Estimates from a network trained on simulations.

Q: What does ML-r²SCAN give for amorphous Si46Al32Sc22 oxynitride with 20% N (remark: a learned potential made the glass)?
A: The predicted bandgap with tail states is 3.35 eV.

Q: What does ML-r2SCAN and HSE06 give for BeO<sub>17</sub>Y<sub>6</sub>Zn<sub>7</sub> (Pnma)?
A: The static relative permittivity is 15.0.

Q: What does ML-r2SCAN with HSE06 band edges give for the Li<sub>Ba</sub> defect in palmierite-type barium orthophosphate (remark: further charges may be stable)?
A: The (−/0) defect level above the top of the valence band is 1.34 eV.

Q: What does ML-r²SCAN give for CuF<sub>6</sub>Rb<sub>3</sub> (I4/m)?
A: The predicted bandgap energy is 2.10 eV.

Task: estimate the ML-r²SCAN result for Ag<sub>17</sub>F<sub>2</sub> (R3m).
Answer: predicted bandgap energy 0.00 eV

Q: What does ML-r2SCAN+rVV10 with HSE06 band edges give for N on S's site in Ge4Se3S (P-1) (remark: further charges may be stable)?
A: The (−/0) defect level above the top of the valence band is 0.14 eV.

Q: What does ML-r2SCAN with HSE06 band edges give for the Zr<sub>Hf</sub> defect in ordered BaHf<sub>0.375</sub>Zr<sub>0.625</sub>O<sub>3</sub> (Pm-3m) (growth conditions giving the lowest defect formation energy) (remark: further charges may be stable)?
A: The formation energy with the Fermi level at midgap is 0.03 eV.

Q: What does ML-r²SCAN give for Na<sub>6</sub>S<sub>3</sub>Sn (P2<sub>1</sub>/m)?
A: The predicted bandgap energy is 0.77 eV.

Q: What does ML-r2SCAN+rVV10 give for Br<sub>3</sub>Cs<sub>2</sub>Na (Pnma) (remark: without LO-TO splitting)?
A: The maximum zone-center phonon frequency (no LO-TO splitting) is 187 1/cm.

Task: estimate the ML-r²SCAN result for the (001) FeRb<sub>3</sub>S<sub>3</sub> surface (Cmce).
Answer: γ<sub>surf</sub> 0.22 J/m²

Q: What does ML-r2SCAN+rVV10 with HSE06 band edges give for Zr(0001) on SiC(11−20) (4H structure)?
A: The Schottky barrier height for electrons is 1.35 eV.

Task: estimate the ML-r2SCAN+rVV10 result for P-6m2 MoP(10-10) on P63/mmc Hf(0001) (remark: this method failed a lab check).
Answer: work of separation per unit area 4.82 J/m²

Q: What does ML-r²SCAN give for BaPdV2O8 (P-3)?
A: The predicted bandgap energy is 2.12 eV.

Q: What does ML-r²SCAN give for Cl<sub>6</sub>TiZn (R-3) (remark: without LO-TO splitting)?
A: The maximum zone-center phonon frequency (no LO-TO splitting) is 353 1/cm.

Q: What does ML-r²SCAN give for F<sub>3</sub>KNb<sub>3</sub>O<sub>6</sub> (C2)?
A: The predicted bandgap energy is 0.00 eV.

Task: estimate the ML-HSE06 result for O on F's site in CdSnF6 (R-3) (remark: further charges may be stable).
Answer: (−/0) defect level above the top of the valence band 4.19 eV